Properties predicted by machine learning for known or invented materials (not simulated directly):

Q: What does ML-r2SCAN give for the (0001) surface of BiW2S4Cl3 (P312)?
A: The surface formation energy is 0.0 J m-2.

Q: What does ML-r2SCAN give for orthorhombic Co2TaLiB8(121) (Pmc21, no. 26)?
A: The surface formation energy is 2.2 J m-2.

Q: What does ML-r2SCAN give for monoclinic HgSnTlS3(42-1) (Cm, no. 8)?
A: The surface formation energy is 0.2 J m-2.

Task: estimate the ML-r2SCAN+D4 result for the (010) surface of Al2Bi5B3O15 (Ibam).
Answer: surface formation energy 0.6 J m-2

Q: What does ML-r2SCAN give for cubic AlCuLa2(111) (Fm-3m, no. 225)?
A: The surface formation energy is 0.9 J m-2.

Task: estimate the ML-r2SCAN result for triclinic Ba5NS4(-121) (P-1, no. 2).
Answer: surface formation energy 0.4 J m-2

Task: estimate the ML-r2SCAN+rVV10 result for orthorhombic Ga2NaKSb8(010) (Pmn21, no. 31).
Answer: surface formation energy 0.4 J m-2

Q: What does ML-r2SCAN+rVV10 give for orthorhombic BiSc2RbO5(100) (Immm, no. 71)?
A: The surface formation energy is 0.8 J m-2.